Values estimated by a neural network for possibly hypothetical materials (not calculations).

| formula | space group | case | functional | remark | result |
|---|---|---|---|---|---|
| MnBi2GaO6 | P-1 | - | ML-r2SCAN+U | - | compression modulus 121 GPa |
| Sn3Te2I2 | C2/m | - | ML-DFT-HSE06 | - | estimated band-gap energy 0.87 eV |
| Al2Zr5O13 | P2/m | - | ML-DFT-r2SCAN | - | effective mass (holes) 4.0 m₀ |
| Gd(SO4)Cl | P21/c | - | ML-r2SCAN, with HSE06's ε∞ | - | ε(0) 10.3 |
| Tl (0001)–YF3 (111) interface | - | - | ML-r2SCAN+rVV10 with HSE06 band edges | - | electron injection barrier 3.65 eV |
| CaCuIn3 | I4mm | - | ML-DFT-PBEsol | - | compression modulus 57 GPa |
| Au5Al6O12 | P2/m | - | ML-DFT-r2SCAN | - | formation energy from the elements -2.20 eV/atom |
| Al (110) deposited on Ca3PN (110) | - | - | ML-r2SCAN+rVV10 | this method failed a lab check | work of separation W_sep 1.45 J/m^2 |
| Mg4Sc9Co2Pd6 | Immm | - | ML-DFT-r2SCAN | - | plasma energy 2.54 eV |
| Si18Ge4S60Se18 glass | - | - | ML-r2SCAN+rVV10 | a learned potential made the glass | modulus of elasticity 10.8 GPa |
| Cs6KNaCl8 | Cmmm | - | ML-r2SCAN+rVV10 | - | electron band mass 0.44 m₀ |
| 74.4TiO2–16.3Ta2O5–9.3SiO2 glass (mol%) | - | - | ML-r2SCAN with HSE06's shift | a learned potential made the glass; this method failed a lab check | estimated optical gap E_opt from Tauc extrapolation 4.18 eV |
| SmBO3 | Cmcm | - | ML-DFT-r2SCAN | - | ε(0) 12.0 |
| amorphous S71Sc16Y8Ti5 oxynitride with 31% N | - | - | an ML model of a learned potential | - | density ρ 3.45 g/cm3 |
| MgSc2Zn3Au6 | Fm-3m | - | ML-DFT-r2SCAN | - | electron-phonon resistivity at 300 K 23.1 micro-ohm cm |
| K2NaAlAs2 | Cmce | (010) surface plane | ML-DFT-r2SCAN | - | valence band maximum below the vacuum level 1.95 eV |
| Li6Ca2ZnGa2P6 | P-1 | - | ML-HSEsol | - | formation energy from the elements -0.85 eV/atom |
| ZrCu5 on β-Ga2O3(-201) | - | - | ML-r2SCAN with HSE06 band edges | this method failed a lab check | electron injection barrier -0.09 eV |
| Cs4HgCdAsP | R3m | - | ML-DFT-r2SCAN | - | isotopically pure average lattice thermal conductivity at 300 K (r2SCAN, BTE) 0.37 W m-1 K-1 |
| Pd8TeSe2 | C2/m | (001) surface plane | ML-DFT-r2SCAN | - | electron work function 4.81 eV |
| 89.5SiO2–10.5Ta2O5 glass (mol%) | - | - | ML-r2SCAN+rVV10 | a learned potential made the glass | density ρ 3.25 g/cm3 |
| Fr2PtIBr3 | Amm2 | - | ML-r2SCAN+rVV10 | - | electron band mass 0.88 m₀ |
| Ca6VGa7Co5Ni | P3 | - | ML-DFT-r2SCAN | - | plasma energy 2.11 eV |
| ScAlIn2O6 | Pna2_1 | - | ML-DFT-r2SCAN | - | electronic dielectric constant 4.03 |